Estimates from a network trained on simulations for known or invented materials:

| Formula | Space group | Theory | Surface energy σ [J/m2] |
|---|---|---|---|
| Br4CaZn (102) surface | Pnna | ML-r²SCAN | 0.2 |